Estimates, from a fitted model

# ML-estimated fundamental gap [eV]; ML-estimated enthalpy of formation from the elements [eV/atom]; ML-estimated melting point [K]; ML-estimated thermal conductivity [W/mK]
Hg1 K2 S2: 2.85, -0.98, 920, 1.18
monoclinic Ge1 Nd4 O9 Rb2 (P2_1): 4.65, -3.09, 1825, 1.21
SnTe0.77Se0.23: 0.22, -0.33, 1015, 1.65
Ba2YNbWO9: 3.45, -3.15, 1860, 1.11
K0.15Na0.85P2S6Sb: 2.55, -0.54, 742, 0.98
Co0.15Mg0.85F2: 5.76, -3.60, 1361, 4.72
Cu2ZnSn0.22Si0.78S4: 2.49, -0.68, 1346, 2.03
Y0.54Er0.46PSe4: 1.77, -0.98, 1181, 1.47
Cd0.8Hg0.2SiP2: 2.08, -0.26, 1327, 6.7
Ba4RhNbO8: 1.95, -2.80, 1908, 1.17
CaNaGaSe3: 2.85, -1.41, 1124, 1.30
Fe3 O8 Sb2: 1.85, -1.61, 1602, 5.9
La0.88Ti1.12O2.28Cl0.66 (Imma): 0.76, -3.25, 1960, 2.34
B2 O6 Pd3: 2.12, -1.53, 1348, 12.0
tetragonal ZnSi0.85Ge0.15P2 (I-42d): 2.09, -0.41, 1609, 16.5
orthorhombic Fe2 S4 Sn1 (Pnma): 0.72, -0.51, 1290, 1.94
Eu2 S4 Sr1: 1.78, -2.25, 1767, 1.85
Br2 La3 P1 Se5: 2.25, -1.76, 1352, 0.79
In1.5Cu0.19Se2.81: 1.21, -0.58, 1169, 2.04
Mn0.48Zn0.52P2: 0.92, -0.36, 1191, 5.3
K2CdCl4: 5.09, -1.91, 818, 1.17
EuFe0.7Mn0.3AsF: 0.54, -1.97, 1425, 2.17
Cs2SnBr3.17Cl2.83: 3.50, -1.63, 777, 0.57
LaAlS2.2Te0.8: 2.58, -1.75, 1449, 1.00